Crystal & Symmetry & Method & Formation enthalpy [eV per atom] \\
\hline
C14H16Se14Zn & C2/m & ML-r2SCAN+rVV10 & 0.0 \\
tetragonal GaBe2CuS4 & I-4 & ML-HSEsol & -1.0 \\
monoclinic ZnAs2F8 & C2/c & ML-r2SCAN+rVV10 & -2.3 \\
hexagonal Al2Cu3Ca & P6/mmm & ML-r²SCAN & -0.3 \\